Estimates for ideal, clean interfaces

B2 PrMg(111)/rhombohedral NiBr2(0001) was studied in ML-r²SCAN+rVV10 (remark: this method failed a lab check: work of separation), where its work of separation per unit area equals 1.08 J/m2.
hexagonal Tb(0001)/orthorhombic TiSi(001) was studied in ML-r²SCAN+rVV10, where its work of separation per unit area equals 2.99 J/m2.
Within ML-r²SCAN+rVV10, α-Ga(001)/β′-NbRu(111) is found to have a work of separation per unit area of 3.88 J/m2.
Within ML-r²SCAN+rVV10, hexagonal Cr2AlC(0001)/tetragonal Nb5Si3(110) is found to have a work of separation per unit area of 4.83 J/m2.